Surrogate-model predictions

At the estimated HSE level, Ga on Be's site next to Ti on Be's site in wurtzite BeO (P63mc) (remark: shallow levels aren't counted) shows a transition level above valence band (+3/+2) of 3.19 eV.
At the surrogate HSE level, the Be-F pair (Be_i–F_i) in 4H-SiC (#186) (remark: shallow levels aren't counted) shows a transition level above valence band (+1/-1) of 2.63 eV.
According to ML-predicted HSE, the N-F pair (N_O–F_i) in ferroelectric orthorhombic HfO2 (remark: shallow levels aren't counted) has a transition level above valence band (+4/+3) of 1.19 eV.
At the ML-predicted HSE level, the Be-In pair (BeAl–InAl) in θ-Al2O3 (#12) (remark: shallow levels aren't counted) shows a transition level above valence band (0/-1) of 1.08 eV.